Approximate values from a learned model

ML-HSE06+SOC run on GaN/In0.375Ga0.625N heterojunction, coherently strained to (10−10)-oriented GaN (remark: this method failed a lab check) finished: conduction-band offset (In0.375Ga0.625N minus GaN) = -0.87 eV
ML-r2SCAN run on GaInMnO6Sc [P3m1] finished: modulus of rigidity (G) = 71 GPa
ML-r2SCAN run on Ge2MnNiO6 [R-3] finished: enthalpy of formation = -1.77 eV atom⁻¹
ML-r2SCAN run on Sr2InTaS6 [P21/c] finished: low-frequency dielectric constant = 48.9
ML-r2SCAN run on strontium in iridium at 650 K finished: ΔG_seg at grain boundaries = -2.28 eV
ML-r2SCAN run on amorphous Sb14W11Se75 (remark: a learned potential made the glass) finished: εs = 14.4
ML-r2SCAN+rVV10 run on I2Ra5Tl2 [Cmce] finished: bulk modulus B = 18.1 GPa
ML-r2SCAN+rVV10 run on (02-1)-oriented NbRb2S3 surface [P-1] finished: surface formation energy = 0.28 J/m2
ML-r2SCAN+rVV10 run on C14H11BrN2Se [P-1] finished: hole mass = 7.0 m_0
ML-r2SCAN+rVV10 run on Ba4KPS9Se4Si3 [C2] (remark: without LO-TO splitting) finished: ω_max(Γ) = 627 1/cm
ML-r2SCAN run on CeN6Zr4 [Cmcm] finished: modulus of rigidity (G) = 126 GPa
ML-r2SCAN run on (11-20)-oriented PV surface [P-6m2] finished: surface formation energy = 2.45 J/m2